# Estimates from a network trained on simulations for real and hypothetical materials

C₈Rb₁₂Li₂N₂O₁₃ in P1̄, No. 2 / ML-r2SCAN+rVV10 / predicted bandgap: 3.32 eV
Li₆SbH₂I in Fm3̄m, No. 225 / ML-r2SCAN+rVV10 / shear modulus: 24.9 GPa
Mn4O3S in P-6m2 / ML-HSE06+D3 / formation energy per atom: -1.62 eV atom⁻¹
WLa₆O₁₂ in R3̄, No. 148, antisite La on the W sublattice, defect formation energy minimized over growth conditions / ML-r2SCAN with HSE06 band edges (remark: further charges may be stable) / ΔHf (EF = E_VBM + Eg/2): 0.75 eV
AmCa₂MgO₆ in R3, No. 146 / ML-DFT (r2SCAN) / mh*: 9.6 m₀
Sc₂BeSe₄ in Pnma, No. 62, (010) surface plane, from the bulk band edges / ML-hybrid DFT (HSE06) / E_vac − E_VBM: 6.26 eV
NpAgTl₂I₈ in P2/m, No. 10 / ML-r2SCAN+rVV10 / predicted bandgap: 0.00 eV
amorphous As55Y26Al19 oxide / an ML model of a learned potential / mass per unit volume: 4.00 g/cc